Values estimated by a neural network for possibly hypothetical materials (not simulated directly):

ordered Ga$_{0.25}$In$_{0.75}$P in P$\bar{4}$3m, No. 215 was studied in ML-HSE, where its estimated E$_{gap}$ equals 1.6 eV.

RbLa$_{2}$C$_{6}$O$_{6}$N$_{6}$Br in P6$_{3}$/m, No. 176 was studied in ML-r²SCAN, where its estimated E$_{gap}$ equals 4.6 eV.

a (10$\bar{1}$2)-oriented YCd$_{3}$ surface in P6$_{3}$/mmc, No. 194 was studied in ML-r²SCAN, where its WF equals 3.8 eV.

amorphous Y54Al22Ge13Zr11 oxide was studied in ML-r²SCAN (remark: a learned potential made the glass), where its ε(0) equals 16.

NaBiO$_{3}$ in R$\bar{3}$c, No. 167 was studied in ML-HSE, where its estimated E$_{gap}$ equals 1.9 eV.

Re3Tc on amorphous ZrO2 was studied in ML-r²SCAN (remark: a learned potential made the glass; this method failed a lab check), where its effective work function of the metal on the dielectric equals 4.2 eV.

Se on Mn's site in MnGa2Se4 in I-4 (in the growth that favours it most) was studied in ML-r²SCAN with HSE06 band edges (remark: further charges may be stable), where its formation energy with the Fermi level at midgap equals 1.3 eV.

V$_{3}$IrPt$_{2}$ in P4/mmm, No. 123 was studied in ML-r²SCAN, where its bulk modulus equals 242 GPa.

YCI in bilayer form was studied in ML-r²SCAN+rVV10 (remark: this method failed a lab check), where its separation energy per unit area equals 0.24 J/m2.

the TiC(100)/1L-h-BN contact was studied in ML-r²SCAN+rVV10 with HSE06 band edges (remark: this method failed a lab check), where its Φ$_{Bn}$ equals 3.1 eV.

a-TeO$_{2}$-ZrO$_{2}$-Bi$_{2}$O$_{3}$-PbO (molar ratio 38.4:32.8:13:15.8) was studied in ML-r²SCAN with HSE06's shift (remark: a learned potential made the glass; this method failed a lab check), where its estimated optical band gap (Tauc) equals 3.6 eV.

Cadmium vacancy diffusion in CdZn$_{2}$S$_{3}$ in Fdd2, No. 43 (ion charge: 2, path: the easiest) was studied in ML-HSE06 on a learned potential's paths, where its activation energy for migration equals 1.0 eV.

CsRb3Na2Sb2 in P3m1 was studied in ML-r²SCAN+rVV10, where its m$_{e}$* equals 0.17 m_0.

Within ML-r²SCAN, crystalline Pt$_{3}$WN$_{4}$ deposited on a-ZrO$_{2}$, with 7 O/nm² at the interface (remark: a learned potential made the glass) is found to have an unrelaxed W$_{sep}$ of 3.2 J/m2.

Mg2I3Br in C2/m was studied in ML-r²SCAN and r²SCAN+rVV10, where its static dielectric constant κ equals 7.

Within ML-r²SCAN+rVV10 with HSE06 band edges, rhombohedral Al$_{2}$O$_{3}$(0001)/rhombohedral Al$_{2}$O$_{3}$(0001), lattice match 2 is found to have a valence band offset ΔE$_{v}$ (positive if lower in the substrate) of -0.1 eV.

Within ML-r²SCAN, Li$_{2}$ZnGeTe$_{3}$Se in Cm, No. 8 is found to have a G of 15 GPa.

The Bi–S exchange defect in BiCuS$_{2}$ in Pnma, No. 62 (charge: 0) was studied in ML-r²SCAN+rVV10, where its defect formation energy E$_{form}$ of a closely spaced antisite pair equals 2.9 eV.

Within ML-r²SCAN+rVV10 with HSE06 band edges, an arsenic antisite on the aluminum site in Sr$_{3}$Al$_{2}$As$_{4}$ in C2/c, No. 15 (under the most favorable growth conditions for the defect) (remark: further charges may be stable) is found to have a formation energy with the Fermi level at midgap of 1.1 eV.

YPt$_{2}$ on top of InGaAs$_{2}$(001) was studied in ML-r²SCAN with HSE06 band edges (remark: this method failed a lab check), where its Φ$_{Bn}$ equals -0.3 eV.

amorphous Mg51Si26Al13Ta10 oxide was studied in ML-r²SCAN (remark: a learned potential made the glass), where its estimated bandgap with tail states equals 4.2 eV.

a (100)-oriented Ag$_{3}$SbSe$_{4}$ surface in I$\bar{4}$2m, No. 121 was studied in ML-RPBE, where its OOH adsorption energy (RPBE) equals 4.5 eV.

Be4HfN4 in I4/m was studied in ML-HSE, where its estimated E$_{gap}$ equals 2.1 eV.

Within ML-r²SCAN+rVV10, Pnma CaZrO3(001) on P63/mmc WSe2(0001) (remark: this method failed a lab check) is found to have a work of separation per unit area of 0.4 J/m2.